Q: What does ML-DFT (r2SCAN) give for Ag3Rh5Au (C2/c)?
A: The interband ε2 (0.75 eV) is 94.

Task: estimate the ML-DFT (r2SCAN) result for half-Heusler GdAuPb.
Answer: interband ε2 (0.75 eV) 11.1

Q: What does ML-DFT (r2SCAN) give for Mn2Ni2Ir9Rh8 (Cm)?
A: The interband ε2 (0.75 eV) is 133.

Q: What does ML-DFT (r2SCAN) give for YTeRh (I41/amd)?
A: The interband ε2 (0.75 eV) is 8.4.

Q: What does ML-DFT (r2SCAN) give for Sc2Ag2In (P4/mbm)?
A: The interband ε2 (0.75 eV) is 36.9.

Task: estimate the ML-DFT (r2SCAN) result for Ta2Ti5Ge2N4 (Imm2).
Answer: interband ε2 (0.75 eV) 50.7

Q: What does ML-DFT (r2SCAN) give for Zr4Ir2InSn4 (C2/m)?
A: The interband ε2 (0.75 eV) is 34.5.

Q: What does ML-DFT (r2SCAN) give for Ir7Ni2 (C222)?
A: The interband ε2 (0.75 eV) is 130.

Q: What does ML-DFT (r2SCAN) give for LaNb2N4 (Cmcm)?
A: The interband ε2 (0.75 eV) is 4.40.

Task: estimate the ML-DFT (r2SCAN) result for YZrZn10 (Pmmm).
Answer: interband ε2 (0.75 eV) 35.4

Task: estimate the ML-DFT (r2SCAN) result for Cu2S2Sn (P4/mbm).
Answer: interband ε2 (0.75 eV) 15.0

Task: estimate the ML-DFT (r2SCAN) result for Ge4SnSSe2 (P2/m).
Answer: interband ε2 (0.75 eV) 14.0

Q: What does ML-DFT (r2SCAN) give for La2Cu8Sn (P4/mmm)?
A: The interband ε2 (0.75 eV) is 56.

Task: estimate the ML-r²SCAN+rVV10 result for La8Cr3Te4Se (R-3m).
Answer: interband ε2 (0.75 eV) 22.7

Task: estimate the ML-DFT (r2SCAN) result for Ti5Pd4 (P63/mcm).
Answer: interband ε2 (0.75 eV) 62

Q: What does ML-DFT (r2SCAN) give for ScPtCuGe2 (P-3)?
A: The interband ε2 (0.75 eV) is 36.8.

Q: What does ML-DFT (r2SCAN) give for U2Co6Au5Ge4 (P-4m2)?
A: The interband ε2 (0.75 eV) is 45.0.

Q: What does ML-DFT (r2SCAN) give for La2Mg3Ti5Zn3Rh3 (R3m)?
A: The interband ε2 (0.75 eV) is 54.

Q: What does ML-DFT (r2SCAN) give for Sr3Fe3Al (C2/m)?
A: The interband ε2 (0.75 eV) is 32.0.

Q: What does ML-DFT (r2SCAN) give for BiTh2As2 (I4/mmm)?
A: The interband ε2 (0.75 eV) is 7.4.

Task: estimate the ML-DFT (r2SCAN) result for Sn2Au3In4 (C2/m).
Answer: interband ε2 (0.75 eV) 83

Task: estimate the ML-DFT (r2SCAN) result for LaYCu2PtSi (P3m1).
Answer: interband ε2 (0.75 eV) 46.7

Q: What does ML-DFT (r2SCAN) give for Ag4Au5Zn (P4/mmm)?
A: The interband ε2 (0.75 eV) is 30.9.

Q: What does ML-DFT (r2SCAN) give for D022 CrNi3?
A: The interband ε2 (0.75 eV) is 64.

Task: estimate the ML-DFT (r2SCAN) result for MgPt5 (P6/mmm).
Answer: interband ε2 (0.75 eV) 73

Task: estimate the ML-DFT (r2SCAN) result for Sc2U6Mn9Ir10Os3 (Cm).
Answer: interband ε2 (0.75 eV) 50.6

Q: What does ML-DFT (r2SCAN) give for YCu4Ag (F-43m)?
A: The interband ε2 (0.75 eV) is 53.

Task: estimate the ML-DFT (r2SCAN) result for BaAu4Ge2Mg (R-3m).
Answer: interband ε2 (0.75 eV) 43.8

Task: estimate the ML-DFT (r2SCAN) result for CoPd2S4 (Imma).
Answer: interband ε2 (0.75 eV) 23.0

Q: What does ML-DFT (r2SCAN) give for Sc6RuGe2 (P-62m)?
A: The interband ε2 (0.75 eV) is 42.7.

Q: What does ML-DFT (r2SCAN) give for La4Ga3Zn (P4/mmm)?
A: The interband ε2 (0.75 eV) is 30.8.

Q: What does ML-DFT (r2SCAN) give for NbZnCrRu (P4mm)?
A: The interband ε2 (0.75 eV) is 29.5.